Surrogate-model predictions

Within ML-estimated r²SCAN+rVV10, I-4 InPS4(100) on C2/c SrAl4O7(100) is found to have a work per unit area to separate the interface into two free surfaces of 0.7 J/m².
Within ML-estimated r²SCAN+rVV10, P63/mmc BaNiO3(10-10) on P63/mmc Al5C3N(0001) is found to have a work per unit area to separate the interface into two free surfaces of 0.8 J/m².
Within ML-estimated r²SCAN+rVV10, the trigonal Ni2In3(10-10)/orthorhombic YSi(001) interface is found to have a work per unit area to separate the interface into two free surfaces of 2.3 J/m².
Within ML-estimated r²SCAN+rVV10, the tetragonal K2PdCl4(001)/ferroelectric orthorhombic ZrO2(100) interface is found to have a work per unit area to separate the interface into two free surfaces of 0.3 J/m².
Fm-3m Pb(110) on Fm-3m Ag(110) was studied in ML-estimated r²SCAN+rVV10, where its work per unit area to separate the interface into two free surfaces equals 1.5 J/m².
Within ML-estimated r²SCAN+rVV10, a CuAu(101) coating on Ta2Si(101) (remark: this method has passed no lab check, and failed one on pairs that react) is found to have a reversible work per unit area to separate the interface into two free surfaces of 3.3 J/m².
the Td-WTe2(001)/hexagonal Tc(0001) interface was studied in ML-estimated r²SCAN+rVV10, where its work per unit area to separate the interface into two free surfaces equals 1.7 J/m².
P63/mmc Mg(0001) on Pm-3m TbHg(100) was studied in ML-estimated r²SCAN+rVV10, where its work per unit area to separate the interface into two free surfaces equals 1.7 J/m².
Within ML-estimated r²SCAN+rVV10, the cubic Ar(100)/cubic KCl(100) interface is found to have a work per unit area to separate the interface into two free surfaces of 0.1 J/m².
Within ML-estimated r²SCAN+rVV10, Ir(111) on CdF2(110) (fluorite structure) (remark: this method failed a lab check: a work of adhesion's change between two substrates) is found to have a reversible work per unit area to separate the interface into two free surfaces of 1.1 J/m².
Pb(111) on TiO2(100) (rutile structure) was studied in ML-estimated r²SCAN+rVV10 (remark: this method failed a lab check: a work of adhesion's change between two substrates), where its reversible work per unit area to separate the interface into two free surfaces equals 0.5 J/m².
Within ML-estimated r²SCAN+rVV10, the cubic LaAlO3(110)/rhombohedral NaYS2(10-14) interface is found to have a work per unit area to separate the interface into two free surfaces of 1.1 J/m².
Within ML-estimated r²SCAN+rVV10, Pm-3m YPt3(100) on Pa-3 MgSe2(100) (remark: this method failed a lab check: work of separation) is found to have a work per unit area to separate the interface into two free surfaces of 1.8 J/m².
the NaTl-type LiGa(111)/rhombohedral RbLaS2(10-11) interface was studied in ML-estimated r²SCAN+rVV10 (remark: this method failed a lab check: work of separation), where its work per unit area to separate the interface into two free surfaces equals 0.5 J/m².
Within ML-estimated r²SCAN+rVV10, the hexagonal LaZn5(11-21)/orthorhombic Ca2Sn(100) interface (remark: this method failed a lab check: work of separation) is found to have a work per unit area to separate the interface into two free surfaces of 1.5 J/m².
the cubic InSb(100)/cubic YNiBi(100) interface was studied in ML-estimated r²SCAN+rVV10, where its work per unit area to separate the interface into two free surfaces equals 1.8 J/m².
the hexagonal MoS2(0001)/tetragonal ZnGeAs2(101) interface was studied in ML-estimated r²SCAN+rVV10, where its work per unit area to separate the interface into two free surfaces equals 0.2 J/m².
Within ML-estimated r²SCAN+rVV10, the tetragonal TiH2(112)/orthorhombic CaZrO3(010) interface (remark: this method failed a lab check: work of separation) is found to have a work per unit area to separate the interface into two free surfaces of 1.3 J/m².
the hcp Tl(10-10)/tetragonal Mn2Au(001) interface was studied in ML-estimated r²SCAN+rVV10, where its work per unit area to separate the interface into two free surfaces equals 1.8 J/m².
P63/mmc Nb2AlC(0001) on F-43m AlAs(111)B was studied in ML-estimated r²SCAN+rVV10 (remark: this method failed a lab check: work of separation), where its work per unit area to separate the interface into two free surfaces equals 3.5 J/m².
Within ML-estimated r²SCAN+rVV10, the hexagonal Zr5Ge3(0001)/hexagonal BaAgP(0001) interface (remark: this method failed a lab check: work of separation) is found to have a work per unit area to separate the interface into two free surfaces of 1.9 J/m².
I4/m Ti5Te4(100) on Fm-3m HgF2(111) was studied in ML-estimated r²SCAN+rVV10 (remark: this method failed a lab check: work of separation), where its work per unit area to separate the interface into two free surfaces equals 2.1 J/m².
the cubic LaPb3(110)/monoclinic NbAs2(20-1) interface was studied in ML-estimated r²SCAN+rVV10, where its work per unit area to separate the interface into two free surfaces equals 1.8 J/m².
the CrB-type TaB(111)/β′-TaRu(110) interface was studied in ML-estimated r²SCAN+rVV10, where its work per unit area to separate the interface into two free surfaces equals 5.3 J/m².
Within ML-estimated r²SCAN+rVV10, the cubic CdS(110)/tetragonal CdSnAs2(110) interface is found to have a work per unit area to separate the interface into two free surfaces of 1.1 J/m².
Within ML-estimated r²SCAN+rVV10, P63/mmc Hf3Al3C5(0001) on P4/nmm SrTiN2(001) (remark: this method failed a lab check: work of separation) is found to have a work per unit area to separate the interface into two free surfaces of 1.2 J/m².
the cubic TiC(100)/rhombohedral KPrS2(10-14) interface was studied in ML-estimated r²SCAN+rVV10 (remark: this method failed a lab check: work of separation), where its work per unit area to separate the interface into two free surfaces equals 0.7 J/m².
the fcc Co(111)/β-Mo2N(001) interface was studied in ML-estimated r²SCAN+rVV10, where its work per unit area to separate the interface into two free surfaces equals 3.6 J/m².
the orthorhombic FeB(110)/anti-ThCr2Si2-type La2BiO2(103) interface was studied in ML-estimated r²SCAN+rVV10, where its work per unit area to separate the interface into two free surfaces equals 1.4 J/m².
the cubic LuRh2(111)/trigonal V6C5(0001) interface was studied in ML-estimated r²SCAN+rVV10, where its work per unit area to separate the interface into two free surfaces equals 5.1 J/m².
Within ML-estimated r²SCAN+rVV10, the rutile IrO2(100)/monazite NdPO4(010) interface (remark: this method failed a lab check: work of separation) is found to have a work per unit area to separate the interface into two free surfaces of 1.1 J/m².
the hexagonal LiPd(10-10)/cubic RbCaF3(100) interface was studied in ML-estimated r²SCAN+rVV10 (remark: this method failed a lab check: work of separation), where its work per unit area to separate the interface into two free surfaces equals 0.8 J/m².